Estimates for ideal, clean interfaces

| formula | method | remark | work of separation [J/m²] |
|---|---|---|---|
| orthorhombic ZrGe2(010) on top of hexagonal Re(0001) | ML-estimated r²SCAN+rVV10 | - | 3.95 |
| Pm-3m TmAu(110) on P-1 HfZrO4(001) [baddeleyite (001)] | ML-estimated r²SCAN+rVV10 | this method failed a lab check: work of separation | 2.01 |
| Fm-3m Ir(100) on I4/mcm Pt3Ge(101) | ML-estimated r²SCAN+rVV10 | - | 4.36 |
| monoclinic Pb2O3(100) on top of orthorhombic PrScO3(100) | ML-estimated r²SCAN+rVV10 | - | 1.51 |
| hexagonal Zr5Al3C(10-10) on top of rhombohedral BaTiO3(11-20) | ML-estimated r²SCAN+rVV10 | this method failed a lab check: work of separation | 1.89 |
| CuPd(110) on WO3(001) (monoclinic tungsten trioxide structure) | ML-estimated r²SCAN+rVV10 | this method failed a lab check: a work of adhesion's change between two substrates | 0.73 |
| orthorhombic Pd7Se4(110) on top of rhombohedral CsICl2(01-12) | ML-estimated r²SCAN+rVV10 | this method failed a lab check: work of separation | 0.83 |
| orthorhombic Mo2C(101) on top of stannite-type Cu2CdGeTe4(103) | ML-estimated r²SCAN+rVV10 | this method failed a lab check: work of separation | 2.51 |